## Ca2In2Ga6AgRu8Rh (I-4m2)
ML-r2SCAN meta-GGA results
imaginary part of the interband dielectric function at 5 eV: 6.86